A fitted model's guesses (not simulated directly).

Q: What does ML-r2SCAN give for ZrB12 on GaN(0001)?
A: The interface energy is 0.38 J/m².

Task: estimate the ML model of the study of a defect (r2SCAN, against HSE06's band edges, with one trapped carrier's self-interaction removed) result for Mn_Nb in ordered LiTa0.125Nb0.875O3 (space group R3) (remark: further charges may be stable).
Answer: defect's formation energy in mid-gap, under the growth that favours it 0.21 eV

Q: What does ML-r2SCAN give for the (112) surface of SrYCrRuO6 (space group P21)?
A: The surface energy is 1.49 J/m2.

Q: What does ML-r2SCAN give for AgMnO2 (space group Cmcm)?
A: The mean electron effective mass is 1.03 m_e.

Q: What does ML-r2SCAN0 give for KCa23Zr3TaO32 (space group Fmm2)?
A: The predicted band gap is 6.79 eV.

Q: What does ML-HSE06 + spin-orbit coupling give for the interface of Zn0.5625Mg0.4375S0.8125Te0.1875 with Ge, pseudomorphic on Si(001) (remark: this method failed a lab check)?
A: The hole barrier from the first layer into the second is -1.76 eV.

Q: What does ML-r2SCAN give for CaMg2P (space group P4/nmm)?
A: The plasma frequency is 3.73 eV.

Q: What does ML-r2SCAN+rVV10 give for Ba15Ca2ZnSe18 (space group C2/m) (at 300 K)?
A: The isotopically pure lattice thermal conductivity is 1.82 W/(m K).

Task: estimate the ML-r2SCAN+U result for Sr4HfZrCoNi3O13 (space group P-3).
Answer: bulk modulus 150 GPa

Q: What does an ML model of a learned potential give for glassy Si0.88Al0.09Sc0.03O1.69N0.17?
A: The density is 2.36 g/cm³.

Q: What does ML-r2SCAN+rVV10 give for glassy Bi2O3–Nb2O5 (55 mol% Bi2O3, 45 mol% Nb2O5) (remark: a learned potential made the glass)?
A: The density is 6.77 g/cm³.

Task: estimate the ML-r2SCAN+D3 result for glassy Ga4Ge40Se56 (at.%) (remark: a learned potential made the glass).
Answer: predicted gap without tail states 1.63 eV

Q: What does ML-r2SCAN give for Sr5SnP2 (space group P63/mmc)?
A: The predicted band gap is 0.07 eV.

Q: What does ML-r2SCAN give for Fr2ReTcO8 (space group I-43m)?
A: The bulk modulus is 15.6 GPa.

Task: estimate the ML-r2SCAN result for largely disordered AlIr/a-ZrO2, with 4.5 interfacial O atoms per nm² (remark: a learned potential made the glass; this method failed a lab check).
Answer: effective work function 4.32 eV

Q: What does ML-HSE06 + spin-orbit coupling give for the interface of InAlAs (In fraction 0.5625) with InGaAs (In fraction 0.5625), pseudomorphic on GaSb(001) (remark: this method failed a lab check)?
A: The hole barrier from the first layer into the second is -0.24 eV.

Q: What does ML-r2SCAN give for CuFe2S4 (space group Fd-3m)?
A: The plasma frequency is 1.88 eV.

Q: What does ML-r2SCAN give for CrSn8W3 (space group Cmcm) (remark: without LO-TO splitting)?
A: The highest zone-center phonon frequency is 253 cm-1.

Q: What does ML-r2SCAN give for Sr6Au5Sn (space group Immm)?
A: The plasma frequency is 3.66 eV.

Task: estimate the ML-r2SCAN+rVV10 with HSE06 band edges result for a CuNbO3 (110)/KNbO3 (100) junction, fit 2.
Answer: valence offset (film less substrate) 1.73 eV

Task: estimate the ML-r2SCAN+rVV10 with HSE06 band edges result for S_Sb in ScSbS3 (space group Pnma) (remark: further charges may be stable).
Answer: transition level above valence band (0/-1) 0.76 eV

Task: estimate the ML-r2SCAN+rVV10 result for Ca2PdAl (space group R3m).
Answer: formation energy -0.49 eV/atom

Q: What does ML-r2SCAN with HSE06 band edges give for N_O in Cs2(O2)Br (space group C2/m) (in the growth that favours it most) (remark: further charges may be stable)?
A: The formation energy with Fermi level in mid gap is 2.44 eV.

Q: What does ML-r2SCAN+rVV10 give for the (1 1 0) Cs2LiBiCl6 surface (space group Fm-3m)?
A: The ionization energy is 6.87 eV.